Approximate values from a learned model for possibly hypothetical materials.

Formula & Symmetry & Functional & Estimated band-gap energy [eV] \\
\hline
RuSbI6 & P21/m, monoclinic & ML-HSE06 & 0.94 \\
Ag3NbS4 & P-43m & ML-HSE06 & 2.56 \\